Learned estimates of DFT results for known or invented materials (not first-principles results).

At the ML-r²SCAN+rVV10 with HSE06 band edges level, the ZrTe(11-20) (P-6m2)/Sb2Te3(0001) (R-3m) interface (remark: this method failed a lab check) shows an electron barrier of -0.23 eV.
At the ML-DD-RSH-CAM level, a C vacancy defect in C12H12Br2CdSi2O2 (P-1) (remark: further charges may be stable) shows a transition level above valence band (+1/0) of 1.14 eV.
According to ML-DD-r²SCANH, Si2As2S (Cmc21) has a predicted band gap of 2.04 eV.
According to ML-r²SCAN, Pb/Zr site exchange in ZrPb2O (Cmmm) (charge: 0) has an energy to exchange two nearby atoms of 3.00 eV.
According to ML-r²SCAN+rVV10, a-As–Te–Se (40 at.% As, 4 at.% Te and 56 at.% Se) (remark: a learned potential made the glass) has a Young's modulus of 15.2 GPa.
According to ML-r²SCAN, a neutral N vacancy defect in Mg2NbN3 (Ccc2) (N-rich conditions) has a formation energy of 3.89 eV.
At the ML model of a learned potential level, amorphous silicon yttrium oxide (Y/(Si+Y) = 0.04) shows a density of 2.28 g/cm³.
According to ML-r²SCAN, Fr2ThF6 (P-62m) has a hole mass of 13.0 m_e.